Machine-learning estimates, not calculations

cubic BN, Ca on B's site next to Hf on B's site | ML-HSE06 | reaction energy gain for Ca_B(0) + Hf_B(+1) → Ca_B–Hf_B(+1) 0.85 eV
wurtzite GaN [P63mc], Lu substituting for Ga as a nearest neighbour of a single Mn atom replacing Ga | surrogate HSE06 | reaction energy gain for Lu_Ga(0) + Mn_Ga(+1) → Lu_Ga–Mn_Ga(+1) 0.24 eV
diamond-cubic Ge [Fd-3m], P on Ge's site next to interstitial K | surrogate HSE06 (remark: shallow levels aren't counted) | E(+2/0) − E_VBM 0.54 eV
monoclinic ZrO2, W-on-Zr substitution next to the Fe interstitial | surrogate HSE06 (remark: shallow levels aren't counted) | thermodynamic charge transition level (+2/+1) from the valence band 3.27 eV